Machine-learning estimates for materials that may not exist (not calculations):

With ML-r²SCAN, we obtain for the (0001) surface of SrNdGa8Fe7O25 (R-3c) (from the bulk band edges) (remark: 4f levels left out) a conduction band minimum below the vacuum level of 3.09 eV. Calculations on Sr3O5(111) surface (Cc) (from the bulk band edges) with ML-r²SCAN yield a conduction band minimum below the vacuum level of 0.62 eV.